README: all listed values are machine-learned estimates of what the stated method would give and should not be cited as calculations or measurements. Some random noise has been added.

Note that the ML-r2SCAN+rVV10 work of separation for NiAl(110) on N-ended ε-TaN-type TaN(11-21) with Si at a coverage of 1/3 ML trapped beneath the film (remark: this method has passed no lab check, and failed one on pairs that react) is 2.65 J/m².
In ML-r2SCAN+rVV10, the work of separation (relaxed separated slabs minus the joined interface, per unit area, with the impurity on its preferred side) associated with Y(0001) bonded to HfC(001) (rock salt structure) with F at a dose of 8.4e14 cm^-2 in between (remark: this method has passed no lab check, and failed one on pairs that react) is about 1.90 J/m².
Using ML-r2SCAN, we find that the work of separation for N-ended tungsten carbide-type TaN(10-12) covered first with S at an areal density of 12.7 nm^-2 and then with Bi(0001) (remark: not checked against measurements) is 0.1 J/m².
The ML-r2SCAN+rVV10 relaxed interfacial work of separation for monazite-type LaPO4(010) covered first with H at a dose of 4.6e14 cm^-2 and then with Rh(001) (remark: this method failed a lab check: a work of adhesion's change between two substrates) is about 0.80 J/m².
For an overlayer of Pd(111) on CrB-type VB(111) with F at 0.88 monolayer coverage at the buried interface (remark: this method has passed no lab check, and failed one on pairs that react), the ML-r2SCAN+rVV10 work of separation after relaxation is 0.5 J/m2.
System: a layer of Pd(111) on a substrate of rock salt-type TiN(110) with 13.6 Mn atoms per square nanometre sandwiched between them (remark: this method has passed no lab check, and failed one on pairs that react); functional: ML-r2SCAN+rVV10; relaxed film-substrate work of separation: 4.23 J/m2.
Based on ML-r2SCAN+rVV10, the work of separation (relaxed separated slabs minus the joined interface, per unit area, with the impurity on its preferred side) for an overlayer of Rh(001) on Sc2O3(110) (bixbyite structure) with Ti at a coverage of 0.56 ML at the buried interface (remark: this method failed a lab check: a work of adhesion's change between two substrates) is estimated at about 2.72 J/m².
Density functional theory with ML-r2SCAN puts the relaxed separation work (lower of the values for leaving the impurity on the film or on the substrate) for V(110) in contact with V-ended cubic perovskite-type SrVO3(001) across an interface containing B at 0.89 monolayer coverage (remark: not checked against measurements) at 1.7 J/m2.
For the NiAl(110)/N-ended TaN(10-12) (tungsten carbide structure) interface with a sheet density of 8.0e14 O atoms per cm² (remark: this method has passed no lab check, and failed one on pairs that react), the relaxed work of separation (cost per unit area of detaching the film, with the impurity on the more favourable face) at the ML-r2SCAN+rVV10 level of theory is 1.4 J/m2.
The predicted work of adhesion (energy per area to part the interface into relaxed surfaces, leaving the impurity where the energy is lower) for the Tl(0001)/ζ-Fe2N-type W2C(111) stack with Cl at a coverage of 1/3 ML between the layers (remark: this method has passed no lab check, and failed one on pairs that react), using ML-r2SCAN+rVV10, is 0.93 J/m2.
In ML-r2SCAN+rVV10, the work of separation (relaxed, with the impurity staying on whichever surface gives the lower energy) associated with an overlayer of Zn(0001) on C-ended tungsten carbide-type WC(0001) with an amount of O equivalent to 0.56 ML at the buried interface (remark: this method has passed no lab check, and failed one on pairs that react) is 1.7 J/m².
